Properties predicted by machine learning (not simulated directly):

ML-r²SCAN predicts that the YAg/zinc selenide (001) contact has an interfacial energy γ of -1.66 J/m².
ML-r²SCAN predicts that the Au₃Zn/zinc selenide (110) contact has an interfacial energy γ of 0.76 J/m².
ML-r²SCAN gives the Mo₈P₅/O-terminated diamond (110) contact an interfacial energy γ of -0.72 J/m².
ML-r²SCAN gives the YPt₂/6H-SiC (0001) contact an interfacial energy γ of 1.17 J/m².
ML-r²SCAN predicts that the vanadium digermanide/gallium phosphide (110) contact has an interfacial energy γ of 1.05 J/m².
ML-r²SCAN gives the hafnium carbide/zinc selenide (110) contact an interfacial energy γ of 0.41 J/m².
ML-r²SCAN gives the Pt₃Si/AlGaSb₂ (110) contact an interfacial energy γ of -0.28 J/m².
ML-r²SCAN gives ScAl3 on Si(001), with segregated In an interfacial energy γ of 1.02 J/m².
ML-r²SCAN predicts that HfOs on AlGaSb2(110) has an interfacial energy γ of 0.88 J/m².
ML-r²SCAN gives the HfPt₃/O-terminated diamond (110) contact an interfacial energy γ of 1.04 J/m².
ML-r²SCAN predicts that Ni2In3 on Si(111), with segregated Hf has an interfacial energy γ of 0.42 J/m².
ML-r²SCAN predicts that the CuGa₂/CdZnTe₂ (110) contact has an interfacial energy γ of 0.65 J/m².
ML-r²SCAN predicts that the BeCo/silicon (110) contact has an interfacial energy γ of -0.30 J/m².
ML-r²SCAN gives the trimolybdenum silicide/zinc sulfide (110) contact an interfacial energy γ of 1.60 J/m².
ML-r²SCAN predicts that NbAu2 on Si(111), with segregated Ag has an interfacial energy γ of 0.94 J/m².
ML-r²SCAN predicts that ZrVSi on GaN(10-10) has an interfacial energy γ of 0.87 J/m².